Rough figures, taken from calculations and perturbed at random

1. monoclinic HfO2 (P21/c), Nb on Hf's site next to interstitial N: approximate hybrid DFT (HSE06) (remark: Nb_Hf–N_i can rearrange into a lower defect) transition level ε(4+/3+) measured down from the CBM 4.31 eV